amorphous Sb92Ta8 oxynitride with 10% N / ML-DFT-r2SCAN (remark: a learned potential made the glass) / ΔE$_{form}$ -1.6 eV atom⁻¹
Ac$_{8}$La$_{12}$I$_{15}$O$_{10}$ in Cmmm / ML-r2SCAN+rVV10 / estimated band-gap energy 0.0 eV
Sc$_{4}$TaAlAu$_{10}$ in Cmme / ML-DFT-r2SCAN / ΔH$_{f}$ -0.6 eV atom⁻¹
K2ReBr4F2 in I4/mmm / ML-r2SCAN+rVV10 / electron band mass 14 m_e
Li$_{2}$CaBr$_{4}$ in C2/m / ML-DFT-r2SCAN / ΔH$_{f}$ -2.0 eV atom⁻¹
Ta$_{3}$W$_{2}$SiB$_{2}$(100) surface in I4cm / an ML model of the study of adsorption in HSE06 (starting from r2SCAN's structures) / HSE06 adsorption energy of H -1.2 eV
ZnO/In0.25Al0.75N on GaN(0001) / ML-HSE06 with spin–orbit coupling (remark: this method failed a lab check) / VBO (ZnO relative to In$_{0.25}$Al$_{0.75}$N) 0.3 eV
BeAu on AlN(0001) / ML-DFT-r2SCAN / γ$_{int}$ 1.2 J/m^2
ZrZn$_{3}$FeCu$_{3}$Ag in P$\bar{1}$ / ML-DFT-r2SCAN / estimated band-gap energy 0.0 eV
non-crystalline Ge$_{0.21}$Sb$_{0.21}$Se$_{0.26}$S$_{0.32}$ / ML-r2SCAN+D3 (remark: a learned potential made the glass) / estimated electronic band gap ignoring tail states 1.7 eV
Zn2Mn3O8 in Pmn21 / ML-r2SCAN+U / estimated band-gap energy 1.8 eV
In$_{0.9375}$Ga$_{0.0625}$As/InP heterostructure (substrate: In$_{0.3125}$Ga$_{0.6875}$As(001)) / ML-HSE06 with spin–orbit coupling (remark: this method failed a lab check) / VBO (In$_{0.9375}$Ga$_{0.0625}$As relative to InP) 0.6 eV
P42/mnm Ti2N(110) on Ia-3 Sc2O3(110) / ML-r2SCAN+rVV10 with HSE06 band edges (remark: this method failed a lab check) / Φ$_{Bn}$ 1.1 eV
ML MoTe$_{2}$ contacted by NbS$_{2}$ / ML-r2SCAN+rVV10 / work of adhesion W$_{adh}$ for rigid separation 0.4 J/m^2
Pnma MoO3(100) on 6H SiC(10-10) / ML-r2SCAN+rVV10 (remark: this method failed a lab check) / work per unit area to separate the interface into two free surfaces 1.8 J/m^2
tetragonal YSi$_{2}$(103) contact to HfS$_{3}$(001) / ML-r2SCAN+rVV10 with HSE06 band edges (remark: this method failed a lab check) / Φ$_{Bn}$ 0.1 eV
CaMgNiFe in Cmc2$_{1}$ / ML-DFT-r2SCAN / estimated band-gap energy 0.0 eV
Li$_{2}$Te$_{3}$As$_{3}$Se$_{5}$ in P3m1 / ML-r2SCAN+rVV10 / estimated band-gap energy 0.0 eV
Ca$_{2}$Pt$_{7}$Al$_{3}$ in P2/m / ML-DFT-r2SCAN / room-temperature resistivity 18 micro-ohm cm
MgZr$_{14}$H$_{23}$Au$_{7}$ in P$\bar{3}$m1 / ML-DFT-r2SCAN / modulus of elasticity in shear 44 GPa
Rh(001)/ScN(001) (rock salt type) / ML-r2SCAN+rVV10 with HSE06 band edges / Φ$_{Bn}$ 0.1 eV
Zr$_{5}$CuPb$_{3}$(11$\bar{2}$2) surface in P6$_{3}$/mcm / ML-DFT-r2SCAN / work function φ 3.9 eV
Ru$_{2}$NbGa(211) surface in Fm$\bar{3}$m / ML-DFT-r2SCAN / γ$_{surf}$ 2.9 J/m^2
amorphous Ga52Sn40Al8 oxide / ML-r2SCAN+rVV10 (remark: a learned potential made the glass) / Young's modulus E 131 GPa